# Output of a DFT surrogate for known or invented materials (not first-principles results)

Task: estimate the ML-r2SCAN+rVV10 result for a dilute Ba impurity in Bi (bismuth) (space group R-3m).
Answer: solution energy relative to the elemental solute -1.3 eV

Q: What does ML-r2SCAN with HSE06 band edges give for Te_Mg in Be3MgTe4 (space group P-43m) (remark: further charges may be stable)?
A: The (+/0) charge transition level above the VBM is 0.8 eV.

Task: estimate the ML model of a dielectric-dependent hybrid+SOC result for β-Al1.5In0.5O3/β-Al0.75Ga1.25O3 on β-Al0.25Ga1.75O3(001) (remark: this method failed a lab check).
Answer: valence band discontinuity ΔE_v (positive if higher in β-Al1.5In0.5O3) -0.2 eV

Q: What does ML-DFT (r2SCAN) give for MgBNbO5 (space group P2_1/c)?
A: The r2SCAN high-frequency relative permittivity is 4.0.